ML-r²SCAN+rVV10 gives P63/mmc BN(0001) on P63/mmc Tl(10-10), fit 4 (remark: this method failed a lab check) a separation work of 0.37 J/m^2. ML-r²SCAN+rVV10 predicts that P63/mmc Dy(10-11) on Fm-3m ZrO2(111) (remark: this method failed a lab check) has a separation work of 2.11 J/m^2. ML-r²SCAN+rVV10 gives a film of orthorhombic SrSi6N8 (100) on trigonal HfS2 (0001) (remark: this method failed a lab check) a separation work of 0.39 J/m^2. ML-r²SCAN+rVV10 predicts that a film of hexagonal PtSb (10-10) on monoclinic ZrO2 (10-1) (remark: this method failed a lab check) has a separation work of 0.60 J/m^2. ML-r²SCAN+rVV10 gives a film of trigonal Ag2F (01-11) on trigonal SrMg2As2 (10-11) (remark: this method failed a lab check) a separation work of 1.31 J/m^2. ML-r²SCAN+rVV10 predicts that a film of tetragonal TiAl3 (112) on rhombohedral RbErS2 (10-14) (remark: this method failed a lab check) has a separation work of 0.79 J/m^2. ML-r²SCAN+rVV10 gives P4/nmm PrOBr(001) on Fm-3m SrS(100) (remark: this method failed a lab check) a separation work of 0.33 J/m^2. ML-r²SCAN+rVV10 predicts that a film of orthorhombic SiB3 (110) on monoclinic As2Te3 (001) (remark: this method failed a lab check) has a separation work of 1.76 J/m^2. ML-r²SCAN+rVV10 gives a film of cubic ScNi2 (100) on tetragonal ZnGa2S4 (100) (remark: this method failed a lab check) a separation work of 2.49 J/m^2. ML-r²SCAN+rVV10 predicts that R-3 Pd20Te7(01-12) on P63/mmc InGaO3(10-12) (remark: this method failed a lab check) has a separation work of 1.20 J/m^2. ML-r²SCAN+rVV10 gives a film of tetragonal Ir3Si (101) on rhombohedral LiPb (10-11) (remark: this method failed a lab check) a separation work of 2.57 J/m^2. ML-r²SCAN+rVV10 gives a film of tetragonal CdGeAs2 (100) on cubic SrF2 (111) (remark: this method failed a lab check) a separation work of 0.37 J/m^2.